Surrogate-model predictions

Ru-ended RuSi(111) covered by Ca(111) by surrogate r²SCAN+rVV10 (remark: this method has passed no lab check, and failed one on pairs that react) -> work of separation 2.7 J/m²
orthorhombic FeB(210) grown on cubic Cu(100) by surrogate r²SCAN+rVV10 -> work of separation 2.98 J/m²
orthorhombic NiGe(001) grown on cubic Li<sub>3</sub>Sb(100) by surrogate r²SCAN+rVV10 (remark: this method failed a lab check: work of separation) -> work of separation 1.35 J/m²
cubic Rh(111) grown on orthorhombic RuGa<sub>2</sub>(001) by surrogate r²SCAN+rVV10 (remark: this method failed a lab check: work of separation) -> work of separation 4.71 J/m²
cubic Cu<sub>3</sub>Au(110) grown on tetragonal Ni<sub>2</sub>B(211) by surrogate r²SCAN+rVV10 -> work of separation 3.51 J/m²
tetragonal ZnAl<sub>2</sub>Se<sub>4</sub>(100) grown on trigonal Cs<sub>2</sub>PtC<sub>2</sub>(10-10) by surrogate r²SCAN+rVV10 -> work of separation 0.31 J/m²
tetragonal In(101) grown on hexagonal Pd<sub>2</sub>Ge(11-21) by surrogate r²SCAN+rVV10 -> work of separation 1.78 J/m²
Cu(001) on O-ended PdCoO2(0001) (delafossite structure) by surrogate r²SCAN+rVV10 (remark: this method has passed no lab check, and failed one on pairs that react) -> work of separation 3.43 J/m²
P4/mmm TaRu(101) on P4/nmm LaSF(001) by surrogate r²SCAN+rVV10 (remark: this method failed a lab check: work of separation) -> work of separation 1.77 J/m²
tetragonal BaZrN<sub>2</sub>(001) grown on tetragonal InGaP<sub>2</sub>(001) [zincblende (100)] by surrogate r²SCAN+rVV10 -> work of separation 1.37 J/m²
Pnma PtGe(001) on Fm-3m MgSe(100) by surrogate r²SCAN+rVV10 (remark: this method failed a lab check: work of separation) -> work of separation 0.64 J/m²
hexagonal Ta<sub>3</sub>AlC<sub>2</sub>(0001) grown on orthorhombic Mo<sub>2</sub>C(010) by surrogate r²SCAN+rVV10 -> work of separation 5.3 J/m²
hexagonal Ti<sub>5</sub>Si<sub>3</sub>(10-11) grown on orthorhombic YGe<sub>3</sub>(010) by surrogate r²SCAN+rVV10 -> work of separation 3.37 J/m²
Al-ended Ti<sub>2</sub>AlC(0001) covered by CuAu(101) by surrogate r²SCAN+rVV10 (remark: this method has passed no lab check, and failed one on pairs that react) -> work of separation 2.84 J/m²
hexagonal CoSn(10-10) grown on cubic ScPt(110) by surrogate r²SCAN+rVV10 -> work of separation 2.58 J/m²
I41/amd Mo2N(101) on P63/mcm Zr5Al3C(10-11) by surrogate r²SCAN+rVV10 -> work of separation 4.86 J/m²